Properties predicted by machine learning for known or invented materials.

ML-r²SCAN run on NaY(CO₃)F₂ (space group Pnma) finished: phonon free energy Fph(1000 K) = -214 meV/atom
ML-r²SCAN run on K₆Si₂O₇ (space group P2₁/c) finished: phonon free energy Fph(1000 K) = -278 meV/atom
ML-r²SCAN run on magnesium silver tin fluoride Mg₃Ag₄Sn₃F₂₄ (space group Pc) finished: phonon free energy Fph(1000 K) = -308 meV/atom
ML-r²SCAN run on laurionite-type Pb(OH)Br finished: phonon free energy Fph(1000 K) = -317 meV/atom
ML-r²SCAN run on potassium indium oxide KInO₂ (space group Pmmm) finished: phonon free energy Fph(1000 K) = -284 meV/atom
ML-r²SCAN+rVV10 run on potassium rhenium chloride K₂ReCl₆ (space group P2₁/c) finished: phonon free energy Fph(1000 K) = -437 meV/atom
ML-r²SCAN run on intermetallic Ag₂AlIn (space group Fm3̄m) finished: phonon free energy Fph(1000 K) = -503 meV/atom
ML-r²SCAN run on niobium antimonide NbSb₂ (space group C2/m) finished: phonon free energy Fph(1000 K) = -406 meV/atom
ML-r²SCAN run on yttrium nitride YN (space group Fm3̄m) finished: phonon free energy Fph(1000 K) = -246 meV/atom
ML-r²SCAN run on FrNaNbOCl₅ (space group Pna2₁) finished: phonon free energy Fph(1000 K) = -434 meV/atom
ML-r²SCAN+rVV10 run on AlV2Se4 (space group P1) finished: phonon free energy Fph(1000 K) = -368 meV/atom
ML-r²SCAN+U run on copper uranium oxide CuUO₃ (space group R3c) finished: phonon free energy Fph(1000 K) = -306 meV/atom
ML-r²SCAN+rVV10 run on radium bismuth oxide Ra₄Bi₂O (space group I4mm) finished: phonon free energy Fph(1000 K) = -593 meV/atom
ML-r²SCAN run on NiIn3 (space group P42/mnm) finished: phonon free energy Fph(1000 K) = -501 meV/atom
ML-r²SCAN+rVV10 run on Bi2Co4S7 (space group R32) finished: phonon free energy Fph(1000 K) = -356 meV/atom
ML-r²SCAN run on Ba₂H₃Br (space group P3̄m1) finished: phonon free energy Fph(1000 K) = -272 meV/atom
ML-r²SCAN run on L21 Ni₂MnSi finished: phonon free energy Fph(1000 K) = -336 meV/atom
ML-r²SCAN run on Tm₂CdO₂Cl₄ (space group P3̄m1) finished: phonon free energy Fph(1000 K) = -352 meV/atom
ML-r²SCAN+U run on strontium manganese plutonium oxide Sr₂MnPuO₆ (space group P1̄) finished: phonon free energy Fph(1000 K) = -278 meV/atom
ML-r²SCAN run on BaNdZrN3 (space group P21/m) finished: phonon free energy Fph(1000 K) = -297 meV/atom
ML-r²SCAN run on Ag2La2SeS3 (space group C2) finished: phonon free energy Fph(1000 K) = -464 meV/atom
ML-r²SCAN run on Bi4TiSi2O9F6 (space group Cmcm) finished: phonon free energy Fph(1000 K) = -253 meV/atom
ML-r²SCAN+U+rVV10 run on FeGeAu₂F₁₂ (space group P3) finished: phonon free energy Fph(1000 K) = -299 meV/atom
ML-r²SCAN run on BeCdAs2Se2S11 (space group P-4m2) finished: phonon free energy Fph(1000 K) = -355 meV/atom
ML-r²SCAN run on yttrium bismuth telluride YBiTe₄ (space group C2/c) finished: phonon free energy Fph(1000 K) = -555 meV/atom
ML-r²SCAN run on MnAlSiO₅ (space group Pnnm) finished: phonon free energy Fph(1000 K) = -132 meV/atom
ML-r²SCAN run on cesium gold fluoride CsAuF₆ (space group R3̄) finished: phonon free energy Fph(1000 K) = -364 meV/atom
ML-r²SCAN run on YGaO3 (space group R-3c) finished: phonon free energy Fph(1000 K) = -231 meV/atom
ML-r²SCAN+rVV10 run on ZnHI (space group P4/nmm) finished: phonon free energy Fph(1000 K) = -336 meV/atom
ML-r²SCAN run on CaMgAgZn2 (space group P3) finished: phonon free energy Fph(1000 K) = -452 meV/atom
ML-r²SCAN+rVV10 run on strontium magnesium zirconium selenide SrMgZrSe₄ (space group Ama2) finished: phonon free energy Fph(1000 K) = -437 meV/atom
ML-r²SCAN+rVV10 run on MnGeS₄ (space group P2/m) finished: phonon free energy Fph(1000 K) = -298 meV/atom